Crystal; Symmetry; Method; Debye temp. [K]
Mg₂Nb₂O₇; P-1, triclinic; ML-r²SCAN; 459
Na₂AuSn; Cmcm, orthorhombic; ML-r2SCAN+rVV10; 179
ErTc₆H₅; P4/nmm, tetragonal; ML-r²SCAN; 440
Y₃Zr₃N₂; Pnnm, orthorhombic; ML-r²SCAN; 387